Estimates for ideal, clean interfaces

[ML-predicted r2SCAN+rVV10] cubic LuS(100) on cubic ScSb(100): ideal work of separation = 0.9 J/m2